Estimates, from a fitted model

Columns: ML-estimated highest optical phonon frequency [cm-1]; ML-estimated thermal conductivity [W/(m K)]; ML-estimated volume per atom [Å³]; ML-estimated polycrystalline Young's modulus [GPa]; ML-estimated formation enthalpy [eV/atom]
Br6In2Na2 | 216 0.57 32 16 -1.3
Sr7N2F8 | 469 1.70 17.7 90 -3.2
In0.79Ga0.21P | 349 15.2 24 90 -0.38
Zn17Pb2CN14 | 1017 3.18 12.5 130 -0.08
AgKS5 | 469 0.84 24 23 -0.39
TiH12S(N2Cl)2 | 3022 1.79 10.9 24 -0.57
Be2CoF8H20N2S6 | 2887 1.38 10.8 26 -1.1
Al3La4O12Y | 773 3.43 12.2 230 -3.7